| Compound | Space group | Case | Theory | Remark | Result |
|---|---|---|---|---|---|
| Ba(PF6)F | P-1, No. 2 | - | ML-r²SCAN | - | static k value 6.9 |
| Ta5Si3/GaP(110) stack | - | - | ML-r²SCAN | - | interface energy 1.34 J/m^2 |
| SSbCl3 | Cc, No. 9 | - | ML-r2SCAN+rVV10 | - | electron effective mass 1.61 m_e |
| LaAlN2 (lanthanum aluminum nitride) | P-1, No. 2 | - | ML-r²SCAN | - | valence-band hole effective mass 1.51 m_e |
| Pd3Pb/α-Ga2O3(0001) stack | - | - | ML-r2SCAN with HSE06 band edges | this method failed a lab check | electron Schottky barrier 1.77 eV |
| La4Ir2Te (lanthanum iridium telluride) | R-3m, No. 166 | - | ML-r2SCAN+rVV10 | - | predicted electronic band gap 0.00 eV |
| amorphous Se-Ge-Te (18 at.% Ge and 7 at.% Te, balance Se) | - | - | ML-r2SCAN with HSE06's shift | a learned potential made the glass; this method failed a lab check | predicted E_Tauc 1.53 eV |
| Ta2NbMn | P4/mmm | - | ML-r²SCAN | - | predicted electronic band gap 0.00 eV |
| Er-Rh-In compound Er4Rh7In6 | Im-3m, No. 229 | - | ML-r²SCAN | - | electron-phonon resistivity at 300 K 49 μΩ-cm |
| V/AlN(0001) stack | - | - | ML-r²SCAN | - | interface energy 2.10 J/m^2 |
| Ca-Ti-La-W glass (39 at.% Ti, 14 at.% La and 6 at.% W, balance Ca) | - | - | ML-r²SCAN | a learned potential made the glass | mass density ρ_m 3.51 g/cc |
| Ir(111)/thortveitite-structured Y2Si2O7(111) stack | - | - | ML-r2SCAN+rVV10 with HSE06 band edges | - | electron Schottky barrier 3.03 eV |
| Rb10Se4S | I4/m | (130) surface, from the bulk band edges | ML-HSE06 | - | ionization potential (IP) 3.60 eV |
| ML Sb2Te3 in contact with Zn(0001) | - | - | ML-r2SCAN+rVV10 | - | W_ad (unrelaxed) 0.49 J/m^2 |
| Bi2Se3(0001) on CaSnF6(01-12) | - | - | ML-r2SCAN+rVV10 with HSE06 band edges | - | valence band discontinuity ΔE_v (positive if higher in Bi2Se3) 5.49 eV |
| ML ZrSe2 in contact with VSe2 | - | - | ML-r2SCAN+rVV10 | - | W_ad (unrelaxed) 0.27 J/m^2 |